compound  method  interfacial energy σ [J/m2]
ZrRu/In<sub>2</sub>AsP (001) Schottky junction  ML-r²SCAN  0.22